Machine-learning estimates, not calculations

| Compound | Space group | System | Method | Result |
|---|---|---|---|---|
| bulk 2H-MoS2 | - | Li on Mo's site next to Mg on Mo's site | ML-estimated HSE06 | binding energy (positive if they attract) (Li_Mo(0) + Mg_Mo(0) → Li_Mo–Mg_Mo(0)) 1.61 eV |
| ZrO2 | P21/c | Fe_Zr–V_Zr complex, q = 0, monoclinic | ML-HSE06 | migration barrier 3.01 eV |